Values estimated by a neural network for materials that may not exist (not first-principles results).

ML-r²SCAN+rVV10 run on Sc2CoTe [P-6m2] finished: E_coh per atom = 4.72 eV per atom
ML-r²SCAN run on CaYZn [P3m1] finished: E_coh per atom = 2.73 eV per atom
ML-r²SCAN run on Yb5Cd3 [P63/mcm] finished: E_coh per atom = 2.07 eV per atom
ML-r²SCAN+rVV10 run on Ga2SF4 [P21] finished: E_coh per atom = 4.10 eV per atom
ML-r²SCAN run on Ca2Y4Al2InCu18 [P2/m] finished: E_coh per atom = 3.98 eV per atom
ML-r²SCAN run on Sr2MoO6 [P21/c] finished: E_coh per atom = 5.37 eV per atom
ML-r²SCAN run on Mn3Si2S2 [R-3m] finished: E_coh per atom = 4.00 eV per atom
ML-r²SCAN run on Cs4(HSeO4)2(H3NO4)(SeO4) [P21] finished: E_coh per atom = 3.64 eV per atom
ML-r²SCAN run on Ca2Re3Th5 [C2] finished: E_coh per atom = 5.77 eV per atom
ML-r²SCAN+rVV10 run on BaCaH6I2N2F2 [C2/c] finished: E_coh per atom = 3.85 eV per atom
ML-r²SCAN run on Ba2Pd4In3Mo [P-4m2] finished: E_coh per atom = 3.78 eV per atom
ML-r²SCAN+rVV10 run on PtSc2S4 [P-1] finished: E_coh per atom = 5.52 eV per atom
ML-r²SCAN+rVV10 run on Rb6Po3Te2S [C2] finished: E_coh per atom = 2.70 eV per atom
ML-r²SCAN+rVV10 run on As2SO5 [P1] finished: E_coh per atom = 4.12 eV per atom
ML-r²SCAN run on YMg3GaAg8Bi [P4mm] finished: E_coh per atom = 2.86 eV per atom
ML-r²SCAN run on Fe2PPt9 [P4/mmm] finished: E_coh per atom = 5.60 eV per atom
ML-r²SCAN run on Hf2MnCr3 [R-3m] finished: E_coh per atom = 4.38 eV per atom
ML-r²SCAN run on BiMgCo2O6 [C2/c] finished: E_coh per atom = 4.47 eV per atom
ML-r²SCAN run on ordered YGa1.5Al1.5 [Pmmm] finished: E_coh per atom = 3.92 eV per atom
ML-r²SCAN run on Ti3Rh [Cmcm] finished: E_coh per atom = 5.29 eV per atom
ML-r²SCAN+rVV10 run on AgMg2GaSe4 [P1] finished: E_coh per atom = 3.56 eV per atom
ML-r²SCAN+rVV10 run on K4Rb4SnGe3Se8 [C2/m] finished: E_coh per atom = 3.28 eV per atom
ML-r²SCAN+rVV10 run on ZnSnBi2 [Pmmm] finished: E_coh per atom = 2.42 eV per atom
ML-r²SCAN run on PdMnFe6 [R-3m] finished: E_coh per atom = 4.33 eV per atom